Estimates from a network trained on simulations:

formula	case	functional	heat of solution from its element [eV]
Bi-II	dilute Cu impurity	ML-r2SCAN+rVV10	1.1